Estimates, from a fitted model

For each compound: ML-estimated highest phonon frequency [cm⁻¹]; ML-estimated thermal conductivity [W/(m K)]; ML-estimated fusion temperature [K]; ML-estimated bulk modulus [GPa]; ML-estimated volume per atom [Å³]
NiS0.9Se1.1 = 407 4.04 1084 80 16.77
Al3Bi2S7 = 505 1.27 1162 32 23.3
CoBi2O4 = 621 1.88 1264 57 15.21
RbCd2Cl5 = 278 0.78 775 18 27.4
BaAgP2 = 326 1.89 1337 52 23.9
elpasolite K2NaInF6 = 532 2.46 1340 40 15.59
P2FeH6NO8 = 3030 1.59 643 38 9.57
Ce0.96Tb0.04 = 193 8.8 804 21 33.1